MgAlFe3B3O10 [Imma]; ML-HSE06; electronic permittivity: 3.24
hexagonal YScSiTe12Pd3 [P-62m, No. 189], neutral Si vacancy, at the Si-rich extreme; ML-r2SCAN; defect formation energy: 1.25 eV
Cu (111)/rock salt-type KBr (110) stack; ML-r2SCAN+rVV10 (remark: this method failed a lab check); work of separation: 0.47 J/m²
monoclinic GaAgSeS [Cc, No. 9]; ML-evGW0; estimated band gap: 2.10 eV
cubic intermetallic ZrPtPd [F-43m, No. 216]; ML-r2SCAN+rVV10; energy of formation: -0.93 eV per atom
monoclinic ZrSiS3 [P21/c, No. 14], (11-3) surface; ML-r2SCAN+rVV10; surface energy: 0.41 J/m²
tetragonal Zn8Cu4Te4Mo3C8 [P4/mmm, No. 123], (111) surface; ML-r2SCAN; adsorption energy of F by r2SCAN: -1.14 eV
monoclinic yttrium orthoniobate (YNbO4) [C2/c, No. 15], neutral Nb vacancy, at the Nb-rich extreme; ML-r2SCAN; defect formation energy: 14.10 eV
defect antifluorite CoLi6O4; ML-r2SCAN+U; shear modulus: 62 GPa
monoclinic BeGaF5 (beryllium gallium fluoride) [C2/c, No. 15]; ML-r2SCAN; hole mass: 7.8 m_e
cubic Tl2BaNiF6 (thallium barium nickel fluoride) [Fm-3m, No. 225]; ML-HSE06; estimated band gap: 5.23 eV
Hf3Ni/a-HfO2 interface, interfacial oxygen 4.5 nm⁻²; ML-r2SCAN (remark: a learned potential made the glass); unrelaxed work of separation: 3.78 J/m²
Sr9Mg3Te4Se8 [P1]; ML-r2SCAN+rVV10; bulk modulus: 40.1 GPa
monolayer PdS2 on Ca2N; ML-r2SCAN+rVV10 with HSE06 band edges (remark: this method failed a lab check); electron barrier: 0.69 eV
trigonal Mg2HgTe3 (magnesium mercury telluride) [P31, No. 144]; ML-r2SCAN; energy of formation: -0.76 eV per atom
glassy germanium barium oxide (Ba/(Ge+Ba) = 0.04); ML-r2SCAN (remark: a learned potential made the glass); static dielectric constant: 6.39